{"formula": "Mg2In2Se5", "sg": "P-3m1", "case": "at 300 K", "xc": "ML-r2SCAN+rVV10", "isotopically pure lattice thermal conductivity [W/(m K)]": 3}
{"formula": "PaNa2BaAsO7", "sg": "#14", "case": "at 300 K", "xc": "ML-DFT (r2SCAN)", "isotopically pure lattice thermal conductivity [W/(m K)]": 1.5}
{"formula": "InGa2AgSe7", "sg": "Fmm2", "case": "at 300 K", "xc": "ML-DFT (r2SCAN)", "isotopically pure lattice thermal conductivity [W/(m K)]": 0.7}
{"formula": "TiSn7O16", "sg": "#71", "xc": "ML-DFT (r2SCAN)", "mean lattice thermal conductivity with one isotope of each element at 300 K by the Boltzmann equation in r2SCAN [W/(m K)]": 25}
{"formula": "AuCuTl2Se8", "sg": "#29", "xc": "ML-r2SCAN+rVV10", "mean lattice thermal conductivity with one isotope of each element at 300 K by the Boltzmann equation in r2SCAN [W/(m K)]": 0.4}
{"formula": "MgSeO4", "sg": "P63/mmc", "xc": "ML-DFT (r2SCAN)", "mean lattice thermal conductivity with one isotope of each element at 300 K by the Boltzmann equation in r2SCAN [W/(m K)]": 6}
{"formula": "ScMgKCl6", "sg": "#163", "case": "at 300 K", "xc": "ML-r2SCAN+rVV10", "isotopically pure lattice thermal conductivity [W/(m K)]": 1.1}
{"formula": "BeCuSi3As5", "sg": "#1", "case": "at 300 K", "xc": "ML-r2SCAN+rVV10", "isotopically pure lattice thermal conductivity [W/(m K)]": 30}
{"formula": "BaLi2GeTe4", "sg": "#121", "case": "temperature: 300", "xc": "ML-r2SCAN+rVV10", "mean lattice thermal conductivity with one isotope of each element at 300 K by the Boltzmann equation in r2SCAN [W/(m K)]": 1.8}
{"formula": "double perovskite MnCoNd2O6", "case": "at 300 K", "xc": "ML-r2SCAN+U", "isotopically pure lattice thermal conductivity [W/(m K)]": 6}
{"formula": "ordered Sc0.25Al0.75N", "sg": "#8", "xc": "ML-DFT (r2SCAN)", "mean lattice thermal conductivity with one isotope of each element at 300 K by the Boltzmann equation in r2SCAN [W/(m K)]": 88}
{"formula": "CdAcSe2I", "sg": "#12", "case": "at 300 K", "xc": "ML-r2SCAN+rVV10", "isotopically pure lattice thermal conductivity [W/(m K)]": 0.7}
{"formula": "FeAsO4·H2O", "sg": "#15", "case": "at 300 K", "xc": "ML-r2SCAN+U", "isotopically pure lattice thermal conductivity [W/(m K)]": 5}
{"formula": "Y2La2Se3N2", "sg": "#62", "case": "at 300 K", "xc": "ML-r2SCAN+rVV10", "isotopically pure lattice thermal conductivity [W/(m K)]": 2.5}
{"formula": "CoCsO2", "sg": "#166", "case": "temperature: 300", "xc": "ML-DFT (r2SCAN)", "mean lattice thermal conductivity with one isotope of each element at 300 K by the Boltzmann equation in r2SCAN [W/(m K)]": 14}
{"formula": "La4N2S3", "sg": "#12", "case": "at 300 K", "xc": "ML-DFT (r2SCAN)", "isotopically pure lattice thermal conductivity [W/(m K)]": 5}
{"formula": "AlVP2S8H2", "sg": "#2", "case": "at 300 K", "xc": "ML-r2SCAN+U", "isotopically pure lattice thermal conductivity [W/(m K)]": 2.8}
{"formula": "CuF2", "sg": "#135", "case": "at 300 K", "xc": "ML-r2SCAN+U", "isotopically pure lattice thermal conductivity [W/(m K)]": 6}
{"formula": "MgNa2Cl4", "sg": "#227", "case": "at 300 K", "xc": "ML-r2SCAN+rVV10", "isotopically pure lattice thermal conductivity [W/(m K)]": 2.1}
{"formula": "CdSnBe2S4", "sg": "#121", "case": "temperature: 300", "xc": "ML-DFT (r2SCAN)", "mean lattice thermal conductivity with one isotope of each element at 300 K by the Boltzmann equation in r2SCAN [W/(m K)]": 4}
{"formula": "Tm2S3", "sg": "P21/m", "xc": "ML-r2SCAN+rVV10", "mean lattice thermal conductivity with one isotope of each element at 300 K by the Boltzmann equation in r2SCAN [W/(m K)]": 4}
{"formula": "C6H4F2O", "sg": "#19", "case": "at 300 K", "xc": "ML-DFT (r2SCAN)", "isotopically pure lattice thermal conductivity [W/(m K)]": 1.4}
{"formula": "SnAl2BeCe2P8", "sg": "#15", "xc": "ML-r2SCAN+rVV10", "mean lattice thermal conductivity with one isotope of each element at 300 K by the Boltzmann equation in r2SCAN [W/(m K)]": 5}
{"formula": "Mo3Li2Se4", "sg": "#1", "case": "temperature: 300", "xc": "ML-DFT (r2SCAN)", "mean lattice thermal conductivity with one isotope of each element at 300 K by the Boltzmann equation in r2SCAN [W/(m K)]": 3.2}